Machine-learning estimates, not calculations

tetragonal zirconium oxide in P4₂/nmc, vacancy-mediated Fe diffusion on the Zr sublattice, tetragonal, q = -4 | surrogate r²SCAN | migration barrier: 2.75 eV